Estimates, from a fitted model

# ML-estimated band gap [electronvolts]
Gd2.71Sc1.29S6, 1.80
CuPbSiS4 (Imma), 1.50
Y3CuSiSe7, 2.08
CaZn5As4, 0.87
Re3Te4Cl, 0.94
Tl2In2TeS3, 1.91
Mg0.9Zn0.1Bi2Se4, 0.69
SmBr3O9, 4.95
Al0.9Mn0.1N, 5.06
AsCr4Hg3O33P9, 2.66
CaPrCuS3, 2.29
MnAl0.01Bi1.99Te4, 0.14
NaGa0.9In0.1S2, 3.36
BaLi2Ta2Se7, 0.96
In2Cu0.96Ag0.04S3.5, 1.43
Sb2BaS6, 2.18